Estimates from a network trained on simulations

Within ML-r²SCAN, nickel containing dissolved niobium at 750 kelvin is found to have a segregation free energy at grain boundaries (ΔF_seg) of -0.6 eV.
La2RhAl in Amm2 was studied in ML-r²SCAN, where its G-modulus equals 13 GPa.
Within ML-r²SCAN, CdIn4Sb4Se in R3m (temperature: 300) is found to have an isotopically pure average lattice thermal conductivity at 300 K (r2SCAN, BTE) of 7 W/(m·K).
Within ML-r²SCAN, La2Pd3AgAl4 in P-4m2 is found to have an estimated electronic band gap of 0.0 eV.
Within ML-r²SCAN+rVV10, V2O5 (001) (P21/m) grown on Cu (111) (Fm-3m) (remark: this method failed a lab check) is found to have an interface separation energy of 1.4 J m-2.
Within ML-HSE06+SOC, InGaAs (In content 12.5%)/AlGaP (Al content 37.5%) on a (001) Al0.375Ga0.625As substrate (remark: this method failed a lab check) is found to have a conduction band discontinuity ΔEc (positive if higher in Al0.375Ga0.625P) of 0.1 eV.
the amorphous La0.7Ni0.3O1.16N0.13/GaN interface was studied in ML-r²SCAN with hybrid band edges (remark: a learned potential made the glass; this method failed a lab check), where its conduction band discontinuity ΔEc (positive if higher in La0.7Ni0.3O1.16N0.13) equals 1.3 eV.
Within ML-r²SCAN+U, a (001)-oriented surface of RuNb3O10 in I4/mmm (from the bulk band edges) is found to have an ionization energy of 7.2 eV.